A fitted model's guesses:

compound, space group, method, remark, result
"I4/m Nb5Te4(100) on P21/m PbMn3O7(001), fit 2", -, ML-r2SCAN+rVV10 with HSE06 band edges, this method failed a lab check, n-type Schottky barrier 0.50 eV
Ba4ZrSb4, P-1, ML-r2SCAN, -, ε∞ 8.6
RbNd2AgS4, Cmcm, ML-r2SCAN, -, ε(0) 14.6
Pd (111) deposited on Sr-terminated SrHfO3 (010) (orthorhombic perovskite type), -, ML-r2SCAN+rVV10 with HSE06 band edges, -, n-type Schottky barrier 3.20 eV